Machine-learning estimates, not calculations

* α-aluminium oxide, Al-site Li paired with an interstitial Li atom: ML-estimated DFT-HSE06 complex binding energy (positive means attraction) for neutral pair from neutral constituents 7.98 eV
* bixbyite indium sesquioxide [Ia-3, #206], In-site La paired with In-site Mg: estimated DFT-HSE06 (remark: shallow levels aren't counted) ε(+1/0) − E_v 0.66 eV
* m-hafnium dioxide, Hf-site Cu paired with Hf-site Ti: ML-predicted DFT-HSE06 complex binding energy (positive means attraction) for (Cu_Hf–Ti_Hf) (q = -3) formed from Cu_Hf (q = -3) + Ti_Hf (q = 0) 0.44 eV
* calcium difluoride [Fm-3m, #225], Ca-site La paired with Ca-site Sn: estimated DFT-HSE06 (remark: shallow levels aren't counted) ε(+3/+1) − E_v 4.89 eV
* 2H-molybdenum(IV) sulfide [P6_3/mmc, #194], S-site C paired with an interstitial vanadium atom: ML-DFT-HSE06 complex binding energy (positive means attraction) for Fermi energy at mid-gap 2.08 eV
* monoclinic zirconium oxide [P2_1/c, #14], Zr-site Al paired with an interstitial Co atom: ML-estimated DFT-HSE06 (remark: shallow levels aren't counted) ε(-1/-2) − E_v 5.07 eV
* YOF [R-3m], Ti migration by the interstitial mechanism, rhombohedral, charge +2: surrogate DFT-r2SCAN migration barrier 1.8 eV
* carbon [Fd-3m, #227], substitutional P paired with an interstitial Li atom: ML-predicted DFT-HSE06 complex binding energy (positive means attraction) for Fermi energy at mid-gap -1.1 eV
* wurtzite zinc monoxide [P6_3mc, #186], Zn-site Cu paired with Zn-site Nb: surrogate DFT-HSE06 complex binding energy (positive means attraction) for (Cu_Zn–Nb_Zn) (q = 0) formed from Cu_Zn (q = 0) + Nb_Zn (q = +1) + e⁻ 0.6 eV
* elemental silicon [Fd-3m, #227], diffusion of interstitial Cr, diamond-cubic, -1 charge state: ML-DFT-HSE06 migration barrier 0.83 eV
* cubic zinc telluride, Zn-site Ta paired with a Te vacancy: surrogate DFT-HSE06 (remark: shallow levels aren't counted) E_c − ε(0/-1) 0.4 eV
* rutile titanium(IV) oxide, Ti-site Ga paired with Ti-site Si: ML-predicted DFT-HSE06 complex binding energy (positive means attraction) for neutral pair from neutral constituents 0.25 eV